Estimates for ideal, clean interfaces

formula	method	remark	result
WSi₂ (001) grown on Ni₃Ge (100)	ML-predicted r2SCAN+rVV10	-	work of separation per unit area 5.7 J/m²
LaNi₂ (100) grown on Ag₂BaSnSe₄ (001)	ML-predicted r2SCAN+rVV10	this method failed a lab check: work of separation	work of separation per unit area 2.3 J/m²
HfO₂ (010) [Pbca] grown on Cs₂PtCl₆ (100)	ML-predicted r2SCAN+rVV10	-	work of separation per unit area 0.2 J/m²
P42/mnm RuO2(100) on P42/mnm CrO2(110)	ML-predicted r2SCAN+rVV10	-	work of separation per unit area 1.1 J/m²
Pmmm KAuO2(010) on P-4m2 AlInP2(100) [zincblende (110)]	ML-predicted r2SCAN+rVV10	-	work of separation per unit area 0.3 J/m²
P41212 Ti5Si4(100) on R-3m Th3N4(0001)	ML-predicted r2SCAN+rVV10	this method failed a lab check: work of separation	work of separation per unit area 2.4 J/m²
F-43m CdTe(100) on Fm-3m SrTe(100)	ML-predicted r2SCAN+rVV10	-	work of separation per unit area 0.6 J/m²
Fm-3m Pb(111) on Fm-3m SnF3(110)	ML-predicted r2SCAN+rVV10	this method failed a lab check: work of separation	work of separation per unit area 0.4 J/m²
ZrTe₃ (001) grown on CuAlS₂ (101)	ML-predicted r2SCAN+rVV10	this method failed a lab check: work of separation	work of separation per unit area 0.3 J/m²
Bi (011̄2) grown on MgSe₂ (100)	ML-predicted r2SCAN+rVV10	this method failed a lab check: work of separation	work of separation per unit area 0.4 J/m²
Pnma FeB(110) on Pm-3m ScAl3(100)	ML-predicted r2SCAN+rVV10	-	work of separation per unit area 2.8 J/m²
Co₂FeSi (100) grown on Cu₃Sn (021)	ML-predicted r2SCAN+rVV10	-	work of separation per unit area 3 J/m²
Pt (111)/FeB-structured ZrSi (111) interface	ML-predicted r2SCAN+rVV10	this method has passed no lab check, and failed one on pairs that react	interface separation energy 4.6 J/m²
P4/mmm MnIr(110) on I4/mmm Sm2O2Te(103)	ML-predicted r2SCAN+rVV10	this method failed a lab check: work of separation	work of separation per unit area 1.8 J/m²
monoclinic BiVO₄ (010) grown on Rb₂TeCl₆ (100)	ML-predicted r2SCAN+rVV10	-	work of separation per unit area 0.3 J/m²
Ce (001)/N-terminated TaN (112̄1) (ε-TaN type) interface	ML-predicted r2SCAN+rVV10	this method has passed no lab check, and failed one on pairs that react	interface separation energy 3.5 J/m²
Sr₂TiO₄ (001) grown on KNbO₃ (100)	ML-predicted r2SCAN+rVV10	-	work of separation per unit area 0.6 J/m²
P63/mmc Ti3SiC2(0001) on P63/mmc Mg(0001)	ML-predicted r2SCAN+rVV10	-	work of separation per unit area 2.9 J/m²
ScSb (100) grown on RhSi (100)	ML-predicted r2SCAN+rVV10	-	work of separation per unit area 1.6 J/m²
Mo₃Si (110) grown on YAg (110)	ML-predicted r2SCAN+rVV10	-	work of separation per unit area 3.2 J/m²
Cu (110) grown on Nb₃Au (100)	ML-predicted r2SCAN+rVV10	-	work of separation per unit area 3.7 J/m²
Al (111)/rock salt-structured NbN (001) interface	ML-predicted r2SCAN+rVV10	this method has passed no lab check, and failed one on pairs that react	interface separation energy 1.8 J/m²
Ni₃C (011̄2) grown on Th (100)	ML-predicted r2SCAN+rVV10	-	work of separation per unit area 4.2 J/m²
Ni₃B (010) grown on MgGeP₂ (101)	ML-predicted r2SCAN+rVV10	this method failed a lab check: work of separation	work of separation per unit area 3.6 J/m²
Re (0001) grown on Y₂SiO₅ (111̄)	ML-predicted r2SCAN+rVV10	this method failed a lab check: work of separation	work of separation per unit area 1.3 J/m²
MoB₂ (101̄4) grown on YSi (010)	ML-predicted r2SCAN+rVV10	-	work of separation per unit area 2.3 J/m²
V₃Si (100) grown on MoSi₂ (001)	ML-predicted r2SCAN+rVV10	-	work of separation per unit area 4.3 J/m²
TaP (001) grown on BaMg₂Sb₂ (0001)	ML-predicted r2SCAN+rVV10	this method failed a lab check: work of separation	work of separation per unit area 2.2 J/m²
AuSn₄ (001) grown on Ta₅B₆ (010)	ML-predicted r2SCAN+rVV10	-	work of separation per unit area 2 J/m²
YOF (011̄2) grown on BiI₃ (0001)	ML-predicted r2SCAN+rVV10	-	work of separation per unit area 0.3 J/m²
Fm-3m Ir(111) on P4/nmm SnO(001)	ML-predicted r2SCAN+rVV10	this method failed a lab check: work of separation	work of separation per unit area 2.1 J/m²
CdAs₂O₆ (101̄2) grown on CaO (100)	ML-predicted r2SCAN+rVV10	-	work of separation per unit area 1.1 J/m²